Estimates, from a fitted model

Each compound, then its ML-estimated fundamental band gap [eV]
Rb4CaCl6 7.52
Al2Li2Bi2Se3Cl8 2.19
Bi2GdO4Cl0.8Br0.2 2.38
RbLiMoO4 4.42
LuFeBa2Se5 0.81
Cd0.85W0.15S2 [P63/mmc] 2.18
InPdS 0.89
Ge0.42Pb0.58Se 0.69
RbPrO2 4.42
Mg3Rb2O4 5.15
Ca2NI0.94Br0.06 2.87
Au0.08Lu0.92Cl3 4.44
CsKP2S8 2.99
YGeTe3 0.91
In0.98Ga0.02P [P63mc] 1.44
NaCN0.97P0.03 5.67
Eu0.94Zn0.06ErTlS3 1.85
BiCN2Cl 2.64
Al4NdCo2.7Fe0.3O12 [R32] 2.23
Ga2O0.98S0.02 1.57
Na0.8K0.2AsSe2 1.92
Ag3SBr0.6I0.4 1.03
Cu2P2S7Sm 2.20
Sb0.44Bi0.56SeI 1.39